Estimated by a model fitted to DFT

Formula	Theory	Remark	Work of separation [J/m²]
C2/m Ni3Sn4(100) on Fm-3m Pd(110)	surrogate r2SCAN+rVV10	-	3.67
hexagonal YB2(11-20) with a tetragonal Nb5Te4(110) overlayer	surrogate r2SCAN+rVV10	-	1.56
orthorhombic LaRh(010) with a hexagonal Nb3Se4(10-10) overlayer	surrogate r2SCAN+rVV10	-	1.27
cubic Ir(110) with a hexagonal HfB2(10-11) overlayer	surrogate r2SCAN+rVV10	-	5.06
P21/m TaS3(10-1) on Pnma NiGe(101)	surrogate r2SCAN+rVV10	-	0.83
cubic Ni3Ge(110) with a cubic LaH2(110) overlayer	surrogate r2SCAN+rVV10	-	2.52
hexagonal WN(0001) with a cubic TbZn(111) overlayer	surrogate r2SCAN+rVV10	-	4.64
Re(0001) on Na2O(110) (antifluorite structure)	surrogate r2SCAN+rVV10	this method failed a lab check: a work of adhesion's change between two substrates	1.23
WO3(−101)–Hf(0001) interface	surrogate r2SCAN+rVV10	this method failed a lab check: a work of adhesion's change between two substrates	2.36
cubic Ca(111) with a cubic NiAl(111) overlayer	surrogate r2SCAN+rVV10	-	2.86
orthorhombic Ga(001) with an orthorhombic CuTe(001) overlayer	surrogate r2SCAN+rVV10	-	0.45
tetragonal Hf3Si2(100) with an orthorhombic PdSi(011) overlayer	surrogate r2SCAN+rVV10	-	3.36
P6322 Ni3N(0001) on P63/mmc PtSb(10-11)	surrogate r2SCAN+rVV10	-	2.96
cubic YPt2(100) with a tetragonal TiAlN2(001) [rock salt (100)] overlayer	surrogate r2SCAN+rVV10	-	2.36
rhombohedral CuRhO2(11-20) with a cubic Rh(111) overlayer	surrogate r2SCAN+rVV10	this method failed a lab check: work of separation	2.79
cubic AlP(100) with a cubic Al(100) overlayer	surrogate r2SCAN+rVV10	this method failed a lab check: work of separation	1.39
P4/mmm FePt(101) on I-42d AgInTe2(001)	surrogate r2SCAN+rVV10	this method failed a lab check: work of separation	1.69
P6422 TaSi2(0001) on I41md NbAs(001)	surrogate r2SCAN+rVV10	-	4.96
cubic NdZn(100) with an orthorhombic NiSi(001) overlayer	surrogate r2SCAN+rVV10	-	3.09
trigonal CuScS2(11-20) with a rhombohedral CdCl2(0001) overlayer	surrogate r2SCAN+rVV10	-	0.31
cubic YNi2(110) with a tetragonal NbAs(001) overlayer	surrogate r2SCAN+rVV10	-	4.41
orthorhombic MoO3(100) with a cubic HoMg(100) overlayer	surrogate r2SCAN+rVV10	this method failed a lab check: work of separation	5.57
orthorhombic Cd2GeAs4(100) with a rhombohedral SnSb2Te4(0001) overlayer	surrogate r2SCAN+rVV10	-	0.39
I4/mcm TlInSe2(110) on Pnma LaGaO3(100)	surrogate r2SCAN+rVV10	-	1.01
ScB2(10−11)–Y(0001) interface	surrogate r2SCAN+rVV10	this method has passed no lab check, and failed one on pairs that react	2.68
cubic TmIn3(100) with a tetragonal V3S(100) overlayer	surrogate r2SCAN+rVV10	-	2.85
cubic TiRu(111) with a hexagonal AuSn(0001) overlayer	surrogate r2SCAN+rVV10	-	3.95
cubic ZnGa2O4(110) with an orthorhombic TaB(010) overlayer	surrogate r2SCAN+rVV10	this method failed a lab check: work of separation	2.89
orthorhombic Ag2O3(110) with a cubic Nb(110) overlayer	surrogate r2SCAN+rVV10	this method failed a lab check: work of separation	7.55
cubic Cu(100) with an orthorhombic ZrPtGe(001) overlayer	surrogate r2SCAN+rVV10	-	3.32
Pa-3 PdAs2(110) on P-6m2 NbN(10-12)	surrogate r2SCAN+rVV10	-	3.26
rhombohedral Ti5Al2C3(0001) with a hexagonal PdTe(0001) overlayer	surrogate r2SCAN+rVV10	-	3.64